ML-r2SCAN+rVV10 with HSE06 band edges gives Ca₂V₂O₇(101)/tetragonal BaTiO₃(210), fit 2 a valence offset (film less substrate) of -1.24 eV.
ML-r2SCAN+rVV10 predicts that Zn₂O(CN₂) [P3̄m1] has a formation energy of -0.57 eV/atom.
ML-HSE06 gives Mn₄RhS₈ [C2/m] an estimated band gap of 0.00 eV.
ML-r²SCAN predicts that W₁₅Ta₄₈Ir [Fmm2] has a bulk modulus of 234 GPa.
ML-r²SCAN gives NiPd₃(110) surface [Pmm2] a surface energy of 1.67 J/m2.
ML-r²SCAN predicts that Li₃MgIn₆(010) surface [P2₁/m] has a surface energy of 0.51 J/m2.
ML-r²SCAN predicts that V₄CrAl [C2/m] has a plasma frequency of 2.33 eV.
ML-r2SCAN with hybrid band edges gives a Ge channel with an amorphous Ho₀.₉Si₀.₁O₁.₅₅ dielectric (remark: a learned potential made the glass; this method failed a lab check; 4f levels left out) an electron barrier of 2.72 eV.